# Machine-learning estimates for materials that may not exist (not first-principles results)

Task: estimate the ML-HSE result for RuBi2 (Pa-3).
Answer: predicted band gap 0.0 eV

Task: estimate the ML-r²SCAN result for the (0001) surface of Ba2CuO2Au (R-3m).
Answer: surface energy 0.6 J/m²

Q: What does ML-r2SCAN+rVV10 with HSE06 band edges give for P-62m CaAgP(0001) on R-3m CuInO2(01-12)?
A: The valence offset (film less substrate) is 1.9 eV.

Q: What does ML-r²SCAN give for the Ti-Pd-Au compound Ti4PdAu (P4/mmm)?
A: The predicted band gap is 0.0 eV.

Q: What does ML-r2SCANh give for La2AgP2O (C2/m)?
A: The static dielectric constant is 22.

Task: estimate the ML-r²SCAN result for a neutral Se vacancy in Li2USe3 (C2/m) (Se-rich).
Answer: formation energy 3.6 eV

Task: estimate the ML-HSE result for O on P's site in Sr2ZnBiP (P21/m) (remark: further charges may be stable).
Answer: transition level above valence band (+1/0) 0.6 eV

Task: estimate the ML-r2SCAN+rVV10 with HSE06 band edges result for Cmcm NiB(010) on Fm-3m BaO(100) (remark: this method failed a lab check).
Answer: electron barrier 1.5 eV

Task: estimate the ML-r2SCAN+rVV10 with HSE06 band edges result for a rhombohedral Bi(01-12) contact on trigonal CaMg2Sb2(0001) (remark: this method failed a lab check).
Answer: electron barrier 1.1 eV

Task: estimate the ML-r²SCAN result for the (01-12) surface of platinum gallium germanide (PtGaGe) (R-3m).
Answer: surface energy 0.9 J/m²

Task: estimate the ML model of a dielectric-dependent hybrid with spin–orbit coupling result for a K0.5Ag0.5NbO3/PbTiO3 heterostructure, (001) orientation, at the in-plane lattice constant of GdScO3 (remark: this method failed a lab check).
Answer: electron barrier from the first layer into the second 0.4 eV

Task: estimate the ML-r2SCAN+U result for a neutral missing holmium atom (VHo) in holmium copper oxide (HoCuO3) (P21/m) (at the Ho-rich extreme).
Answer: formation energy 13.7 eV

Task: estimate the ML-r²SCAN result for niobium copper arsenide (NbCuAs2) (P4/nmm).
Answer: predicted band gap 0.0 eV

Q: What does ML-r²SCAN give for hafnium selenide (HfSe) (P-6m2) (remark: without LO-TO splitting)?
A: The highest zone-center phonon is 211 cm⁻¹.

Q: What does ML-r2SCAN+rVV10 give for melt-quenched amorphous SiO2–GeO2–ZrO2–Al2O3 (57.1 mol% SiO2, 22.2 mol% GeO2, 14.8 mol% ZrO2, 5.8 mol% Al2O3) (remark: a learned potential made the glass)?
A: The density is 3.0 g/cm³.

Q: What does ML-r²SCAN give for ScMgCH (R-3m)?
A: The shear modulus is 80 GPa.

Q: What does ML-r²SCAN give for YScSbAsPt2 (P31m) (remark: without LO-TO splitting)?
A: The highest zone-center phonon is 231 cm⁻¹.

Q: What does ML-HSE give for the (110) surface of BaYBS4 (P21/m) (from the bulk band edges)?
A: The ionization energy is 6.2 eV.

Task: estimate the ML-HSE result for protactinium tantalum gallium oxide (PaTa2Ga3O12) (Fddd).
Answer: predicted band gap 4.7 eV

Q: What does ML-r²SCAN give for the (101) surface of Sr-Pt-Pd compound Sr3PtPd2 (Pnma)?
A: The surface energy is 0.6 J/m².

Task: estimate the ML-RPBE result for the (001) surface of ScRuGe (P4/nmm).
Answer: adsorption energy of OH by RPBE -1.1 eV

Q: What does ML-r2SCAN with HSE06's shift give for amorphous Al58Ni28Na14 oxynitride with 35% N (remark: a learned potential made the glass; this method failed a lab check)?
A: The predicted Tauc gap is 3.6 eV.

Task: estimate the ML-HSE06 with spin–orbit coupling result for an InAs/In0.25Al0.3125Ga0.4375As0.25Sb0.75 heterostructure, (110) orientation, at the in-plane lattice constant of In0.9375Ga0.0625As (remark: this method failed a lab check).
Answer: electron barrier from the first layer into the second 0.9 eV

Task: estimate the ML-r²SCAN result for Na4GaAlTa2O10 (P1).
Answer: bulk modulus 128 GPa